Machine-learning estimates, not calculations

the cubic Ar(111)/cubic Na2Se(111) interface was studied in surrogate r2SCAN+rVV10, where its work of separation per unit area equals 0.1 J m⁻².
Within surrogate r2SCAN+rVV10, Fm-3m Pd(100) on Fm-3m Li2O(111) (remark: this method failed a lab check: work of separation) is found to have a work of separation per unit area of 1 J m⁻².
the rhombohedral NiS(02-21)/trigonal CaMg2Sb2(10-11) interface was studied in surrogate r2SCAN+rVV10 (remark: this method failed a lab check: work of separation), where its work of separation per unit area equals 0.8 J m⁻².
Within surrogate r2SCAN+rVV10, the tetragonal AgInS2(110)/cubic Ba2MgWO6(110) interface is found to have a work of separation per unit area of 0.7 J m⁻².
Pm-3m KMgH3(110) on F-43m AlP(100) was studied in surrogate r2SCAN+rVV10, where its work of separation per unit area equals 1.2 J m⁻².
the body-centered cubic Mo(100)/rhombohedral BaNiF6(11-20) interface was studied in surrogate r2SCAN+rVV10 (remark: this method failed a lab check: work of separation), where its work of separation per unit area equals 3.8 J m⁻².
Within surrogate r2SCAN+rVV10, Fd-3m LaRh2(100) on Fm-3m Pt(100) is found to have a work of separation per unit area of 4.4 J m⁻².
Within surrogate r2SCAN+rVV10, the cubic HfB12(111)/cubic HfRu(111) interface is found to have a work of separation per unit area of 5.5 J m⁻².
Within surrogate r2SCAN+rVV10, the rhombohedral KErS2(10-11)/cubic BaO(100) interface is found to have a work of separation per unit area of 0.4 J m⁻².
the full-Heusler Co2FeSi(111)/tetragonal K2MgH4(001) interface was studied in surrogate r2SCAN+rVV10 (remark: this method failed a lab check: work of separation), where its work of separation per unit area equals 0.8 J m⁻².
Within surrogate r2SCAN+rVV10, the fcc Cu(111)/B2 PrCd(100) interface is found to have a work of separation per unit area of 2.5 J m⁻².
the cubic LuRh2(110)/tetragonal Pt2Si(101) interface was studied in surrogate r2SCAN+rVV10, where its work of separation per unit area equals 3.7 J m⁻².